Estimates for ideal, clean interfaces

1. I4/m Ti5Se4(100) on P6/mmm Li3N(10-10): surrogate r2SCAN+rVV10 (remark: this method failed a lab check: work of separation) separation work 0.96 J m⁻²
2. cubic Pt (111)/cubic CsCl (100): surrogate r2SCAN+rVV10 (remark: this method failed a lab check: work of separation) separation work 0.69 J m⁻²
3. orthorhombic PtGe (101)/orthorhombic YSi (010): surrogate r2SCAN+rVV10 separation work 3.02 J m⁻²
4. Ba (110)/RuSi (110) interface: surrogate r2SCAN+rVV10 (remark: this method has passed no lab check, and failed one on pairs that react) ideal work of separation (W_sep) 1.89 J m⁻²
5. P4/mmm NbIr(110) on Fm-3m CsH(100): surrogate r2SCAN+rVV10 (remark: this method failed a lab check: work of separation) separation work 1.21 J m⁻²
6. tetragonal MnAl (001)/tetragonal YB4 (001): surrogate r2SCAN+rVV10 separation work 4.21 J m⁻²
7. cubic Co2FeSi (110)/rhombohedral CuInO2 (11-20): surrogate r2SCAN+rVV10 (remark: this method failed a lab check: work of separation) separation work 2.08 J m⁻²
8. tetragonal Y2Ge2O7 (001)/tetragonal MgSb2O6 (001): surrogate r2SCAN+rVV10 separation work 2.01 J m⁻²
9. TiSi2 (010) (Cmcm)/cubic ScAl3 (111): surrogate r2SCAN+rVV10 separation work 2.76 J m⁻²
10. tetragonal BaNb4O6 (100)/tetragonal TaRu (110): surrogate r2SCAN+rVV10 separation work 4.02 J m⁻²
11. cubic GaSb (100)/tetragonal Ba2ZrO4 (001): surrogate r2SCAN+rVV10 separation work 1.05 J m⁻²
12. cubic TmTl (110)/monoclinic Bi2Se3O10 (100): surrogate r2SCAN+rVV10 (remark: this method failed a lab check: work of separation) separation work 3.07 J m⁻²
13. orthorhombic TiGe2 (111)/hexagonal Nb2AlC (0001): surrogate r2SCAN+rVV10 separation work 3.91 J m⁻²
14. trigonal Pr2O2S (0001)/trigonal BiPO4 (0001): surrogate r2SCAN+rVV10 separation work 1.08 J m⁻²
15. cubic Co2FeSi (110)/cubic NbRh3 (100): surrogate r2SCAN+rVV10 separation work 5.03 J m⁻²
16. P63/m Ti3Se4(11-20) on I4/mmm Pt2Si(100): surrogate r2SCAN+rVV10 separation work 0.98 J m⁻²
17. orthorhombic TiB (001)/hexagonal VB2 (10-12): surrogate r2SCAN+rVV10 separation work 6.52 J m⁻²
18. cubic YAg (100)/TiSi2 (021) (Cmcm): surrogate r2SCAN+rVV10 separation work 3.12 J m⁻²
19. cubic LaPb3 (110)/monoclinic InTaO4 (010): surrogate r2SCAN+rVV10 (remark: this method failed a lab check: work of separation) separation work 1.46 J m⁻²
20. R-3m KDyS2(10-14) on F-43m ZnSe(110): surrogate r2SCAN+rVV10 separation work 0.56 J m⁻²
21. tetragonal CuAu (110)/cubic NdSe (100): surrogate r2SCAN+rVV10 separation work 1.76 J m⁻²
22. I4/mcm Mo5Si3(101) on Ibam SiS2(100): surrogate r2SCAN+rVV10 (remark: this method failed a lab check: work of separation) separation work 1.17 J m⁻²
23. cubic ScB12 (110)/trigonal Ni2In3 (01-11): surrogate r2SCAN+rVV10 separation work 2.63 J m⁻²
24. hexagonal NbAu2 (11-20)/rhombohedral Ni3S2 (10-11): surrogate r2SCAN+rVV10 separation work 2.35 J m⁻²